Estimates from a network trained on simulations for real and hypothetical materials.

crystal	space group	method	largest principal plasma frequency [eV]
IrPt3Dy4	P4/mmm	ML-r2SCAN meta-GGA	6.45
Y8SiSb5	I-4	ML-r²SCAN+rVV10	1.81
La3Y9Bi2Pd17	P3m1	ML-r2SCAN meta-GGA	2.43
YAu2Rh3	P-3m1	ML-r2SCAN meta-GGA	4.10
W2Mo5Cr	P2/m	ML-r2SCAN meta-GGA	6.19
HfZr2TiN4	P2/m	ML-r2SCAN meta-GGA	7.50
Zr5MgSb3	P6_3/mcm	ML-r2SCAN meta-GGA	2.93
Pt5Cu2Sc	Pbam	ML-r2SCAN meta-GGA	4.05
BaMgBi2	R-3m	ML-r2SCAN meta-GGA	4.48
Mg2NiGa2	C2/m	ML-r2SCAN meta-GGA	6.76
Zn2Pd3	Cmcm	ML-r2SCAN meta-GGA	6.34
Y2Sc4Ru9	Immm	ML-r2SCAN meta-GGA	3.99
Sc4Au2N	I4/mmm	ML-r2SCAN meta-GGA	2.93
Ac8Sc10AlMo2	P3m1	ML-r2SCAN meta-GGA	1.87
CoRhZn2	I4/mmm	ML-r2SCAN meta-GGA	4.92
Ti3Mn2In	P4/mmm	ML-r2SCAN meta-GGA	3.18